GdIF [Pm], (210) surface by ML-r2SCAN+rVV10 → surface energy 0.41 J/m2